Q: What does ML-r²SCAN+rVV10 with HSE06 band edges give for N incorporated on the Se sublattice in LaSe₂ (lanthanum selenide) [P2₁/c] (remark: further charges may be stable)?
A: The trap depth Ec − Et (0/-1) is 0.63 eV.

Task: estimate the ML-HSE06 result for Zn incorporated on the Be sublattice in As3 Be2 P1 Si2 [C2] (remark: further charges may be stable).
Answer: trap depth Ec − Et (0/-1) 0.01 eV

Q: What does ML-HSE06 give for C incorporated on the As sublattice in ZnAs (zinc arsenide) [Pbca] (remark: further charges may be stable)?
A: The trap depth Ec − Et (0/-1) is 0.95 eV.

Task: estimate the ML-r²SCAN with HSE06 band edges result for a P-site vacancy in Ge1 Hg2 P4 Sn1 [I4̄] (remark: further charges may be stable).
Answer: trap depth Ec − Et (0/-1) 0.13 eV